Properties predicted by machine learning (not simulated directly).

## Er2Ta2Si2C (space group C2/m, monoclinic)
ML-r2SCAN meta-GGA results
unscreened plasma frequency ωp from the r²SCAN functional: 2.9 eV

## CaPd7As2 (space group I4/mmm, tetragonal)
ML-r2SCAN meta-GGA results
plasma energy: 4.1 eV

## Th (space group Fmm2, orthorhombic)
ML-r2SCAN meta-GGA results
plasma energy: 6.0 eV

## Mn3Co8Cu16Tc9 (space group C2/m, monoclinic)
ML-r2SCAN meta-GGA results
plasma energy: 2.5 eV

## La2Sb5 (space group Pmmn)
ML-r2SCAN meta-GGA results
plasma energy: 3.9 eV

## NiAl7 (space group Cmcm)
ML-r2SCAN meta-GGA results
plasma energy: 6.9 eV

## LaCoSn3 (space group Cmmm, orthorhombic)
ML-r2SCAN meta-GGA results
plasma energy: 2.7 eV

## Nb2V3Co (space group P63/mmc, hexagonal)
ML-r2SCAN meta-GGA results
plasma energy: 3.0 eV

## Tm3Ni3Cu (space group Cmcm)
ML-r2SCAN meta-GGA results
unscreened plasma frequency ωp from the r²SCAN functional: 3.2 eV

## Nb2V4Ga3C3 (space group C2/c)
ML-r2SCAN meta-GGA results
plasma energy: 3.0 eV

## Ti4Pd3Ni2 (space group P-3m1, trigonal)
ML-r2SCAN meta-GGA results
plasma energy: 2.6 eV

## NiIr4Au3 (space group Pmmm, orthorhombic)
ML-r2SCAN meta-GGA results
plasma energy: 5.2 eV

## LaFeAl11 (space group C2/m, monoclinic)
ML-r2SCAN meta-GGA results
plasma energy: 4.1 eV

## Dy4Zn6FeIr8Pd6 (space group P-3m1)
ML-r2SCAN meta-GGA results
plasma energy: 2.9 eV

## Ga2ZnSn8 (space group P4/mmm, tetragonal)
ML-r2SCAN meta-GGA results
plasma energy: 7.8 eV

## Sc3PtGa3Ge2 (space group P-62m, hexagonal)
ML-r2SCAN meta-GGA results
plasma energy: 3.4 eV